Predictions of a model fitted to DFT:

At the ML-r2SCAN+rVV10 level, C₆H₁₀N₄O₈P₂Zn (P-1) (remark: without LO-TO splitting) shows an ω_max(Γ) of 3679 cm-1.